However they are worded, all statements below give machine-learned estimates of the named method's results, not calculations or measurements. Some random noise has been added.

With exchange and correlation described by ML-predicted DFT-HSE06, the binding energy (positive if they attract) (between neutral defects) for Cu on B's site next to interstitial Cr in BN (F-43m) is about 4.2 eV.
Applied to the gold(111)/BaO-terminated barium zirconate (001) (cubic perovskite structure) stack with Cl at an areal density of 2.3 nm^-2 between the layers (remark: not checked against measurements), ML-predicted DFT-r2SCAN gives the relaxed film-substrate work of separation as 0.3 J/m².
For the binding energy (positive if they attract) (between neutral defects) of the arsenic-manganese pair (As_O–Mnᵢ) in hexagonal La₂O₃ (P3̄m1), ML-predicted DFT-HSE06 yields about 3.18 eV.
According to ML-predicted DFT-HSE06, the pairing energy (neutral defects, isolated defects minus complex) for the complex formed by substitutional gold and a silver interstitial defect in diamond-cubic germanium (Fd-3m, no. 227) equals 1.3 eV.
Result for the nickel monoaluminide (110)/divanadium carbide (111) (ζ-Fe2N structure) boundary decorated with Cl at an areal density of 13.5 nm^-2 (remark: not checked against measurements), ML-predicted DFT-r2SCAN level, relaxed interfacial work of separation: 1.6 J/m².
Property: binding energy (positive if they attract) (between neutral defects); system: a complex of a hafnium-on-silicon substitution and a niobium-on-silicon substitution in zinc blende GeSi (alloy in an ordered configuration); ML-predicted DFT-HSE06 value: 0.2 eV.
Turning to an interstitial Cl atom at the interface of SiGe(100) with an overlayer of Rh2Ge (remark: an idealized interface), the ML-predicted DFT-r2SCAN interface segregation energy (referenced to the dopant inside the semiconductor, negative if the best interface site attracts it) amounts to about -2.3 eV.
The table lists the ML-predicted DFT-HSE06 binding energy Eb for neutral defects (positive means attraction) for the Br_Si–Cl_Si complex in silicon as 2.99 eV.
For iridium (fcc) on silicon(110) with an interstitial B atom at the interface (remark: an idealized interface), the interface segregation energy at the ML-predicted DFT-r2SCAN level of theory is about -0.8 eV.
The predicted dopant segregation energy (best interface site relative to the semiconductor interior, negative if the interface is preferred) for an interface between calcium monosilicide and SiGe(100) containing one S atom in an interstitial position (remark: an idealized interface), using ML-predicted DFT-r2SCAN, is -4.3 eV.
With ML-predicted DFT-HSE06, the binding energy for neutral pair from neutral constituents (energy released on pairing) for a vacancy–W defect pair (V(Al)–W(Al)) in rhombohedral AlLaO3 is 2.67 eV.
Question: For the W_i defect at the Hf3Ge2 (U3Si2 type)/silicon(100) interface (remark: an idealized interface), what is the interfacial segregation energy (energy at the preferred interface site, taking the semiconductor interior as zero) in ML-predicted DFT-r2SCAN? Answer: -3.3 eV.
For α-germanium containing the Pt interstitial attached to a vacant site bordered by four S in substitutional positions, the interstitial detachment energy (cost of moving the added interstitial far from the cluster, all species neutral) at the ML-predicted DFT-HSE06 level of theory is about 2.0 eV.
Evaluating the E_b (energy cost of separating the pair) for neutral pair from neutral constituents for Mo on Ge's site next to interstitial Pt in diamond-cubic Ge (Fd-3m) with ML-predicted DFT-HSE06 gives 1.78 eV.
